Estimates, from a fitted model

# ML-estimated thermal conductivity [W m⁻¹ K⁻¹]
Br3Rh is 1.96
CuIn0.69Sn1.31S4 is 1.53
AsB4Ho (space group I41/amd) is 23.3
Ag2BaSe2 is 0.64
AlCsSe2 is 1.04
BiErIr is 4.05
FO4PbRe is 1.05
BaFSe3SrY is 1.40
KMo2O8Y (space group C2/c) is 3.07
LaPtTeO is 3.23
Y4Ge3O12 is 5.1
LaTa0.5Ge3Mo0.5 is 2.86
AsCsMgS3 is 0.78
I2LiTl is 0.369
Ca2.958C0.0015Mn0.0015Fe0.099Al1.94Si3O12 (space group Ia-3d) is 7.2
I3NaTl2 (space group R-3) is 0.295
Cs8O24S6Zr is 1.10
Cr1.71CuS4Sn0.29 is 1.86
Mn2Cu3Ge7O21 is 5.1
Lu3O7Ta is 1.37
Ag3As7Sn is 0.96
EuIn2S6Ge is 1.08
NaO8W2Yb is 3.31
Bi2Cl9Rb3 is 0.375